# A fitted model's guesses for real and hypothetical materials (not simulated directly)

Compound	Symmetry	Method	r2SCAN band gap with spin-orbit coupling [eV]
Hf2Nb6O19	P63/mcm	ML-r²SCAN+SOC	2.97